Task: estimate the ML-r2SCAN+rVV10 result for an AuIn₂(111) contact to single-layer PtSe₂.
Answer: unrelaxed W_sep 0.6 J/m^2

Task: estimate the ML-r2SCAN+rVV10 result for an In(101) contact to single-layer PtSe₂.
Answer: unrelaxed W_sep 0.6 J/m^2

Task: estimate the ML-r2SCAN+rVV10 result for a ZrSiSe contact to single-layer PtTe₂.
Answer: unrelaxed W_sep 0.3 J/m^2

Q: What does ML-r2SCAN+rVV10 give for monolayer α-In2Se3 (octahedral In down) on VSe2?
A: The unrelaxed W_sep is 0.2 J/m^2.

Q: What does ML-r2SCAN+rVV10 give for a Bi(011̄2) contact to single-layer ZrNCl?
A: The unrelaxed W_sep is 0.3 J/m^2.

Task: estimate the ML-r2SCAN+rVV10 result for a CoSi₂(110) contact to single-layer BiOBr.
Answer: unrelaxed W_sep 0.3 J/m^2

Task: estimate the ML-r2SCAN+rVV10 result for a TiC(100) contact to single-layer BiOCl.
Answer: unrelaxed W_sep 0.3 J/m^2

Q: What does ML-r2SCAN+rVV10 give for a NiTe₂ contact to single-layer WSSe (S side down)?
A: The unrelaxed W_sep is 0.3 J/m^2.